Q: What does ML-r²SCAN+rVV10 give for amorphous Ta36Sb32Mg18Si14 oxide (remark: a learned potential made the glass)?
A: The Young's modulus is 91 GPa.